Estimates, from a fitted model

ML-estimated band gap [eV]
CdSnSb<sub>2</sub> | 0.09
Cu<sub>2</sub>GeSe<sub>1.6</sub>S<sub>1.4</sub> | 1.29
Zn<sub>0.2</sub>Ni<sub>0.8</sub>CO<sub>3</sub> | 4.25
Ba0.45Ca0.55ZrO3 | 5.20
AgAsO<sub>1.2</sub>S<sub>0.8</sub> | 2.45
Cs<sub>2</sub>Ta<sub>4</sub>O<sub>11</sub> | 3.93
Ca<sub>4</sub>MgB<sub>4</sub>WO<sub>13</sub> | 4.46
Te(WO<sub>4</sub>)<sub>2</sub> | 3.40
InGe<sub>2</sub>Bi<sub>3</sub>Se<sub>8</sub> | 0.73
Tb6NdSn7BO25 | 4.56
Na<sub>3</sub>CaMnN<sub>3</sub> | 1.02
La3InAs2S11 | 2.36
Cs<sub>2</sub>ZnSn<sub>3</sub>Te<sub>8</sub> (P2<sub>1</sub>2<sub>1</sub>2<sub>1</sub>, #19) | 1.12
LiLaTe<sub>2</sub>O<sub>6</sub> | 3.88
CaGa<sub>2</sub>C<sub>2</sub> | 1.67
RbCdBr<sub>6</sub>N<sub>3</sub> (Pm-3, #200) | 2.68
Ta<sub>0.1</sub>Sn<sub>0.9</sub>O<sub>2</sub> | 4.08
Ca<sub>0.5</sub>Ba<sub>0.5</sub>H<sub>2</sub> | 3.62
Cs6MgAl3H17 | 4.17
HBrO3 | 5.10
Cs<sub>2</sub>HI<sub>3</sub> | 4.98
Al0.2Lu0.8In3S6 | 1.76
CsTaO3 | 3.86
MgMnGe<sub>2</sub>N<sub>4</sub> (Pna2<sub>1</sub>, #33) | 2.82
TaK0.15Cu2.85Te4 | 1.58
Li13As4H3N10 | 3.69
S0.95Te0.05 | 2.40
ErSb2TbO8 | 3.98
Ba<sub>3</sub>Yb<sub>2</sub>(PO<sub>4</sub>)<sub>4</sub> | 3.79
LiDyGeSe4 | 1.97
Mg2Cd2ZnTe5 (I-4m2) | 2.30
Pt<sub>0.04</sub>Cu<sub>0.96</sub>O | 1.35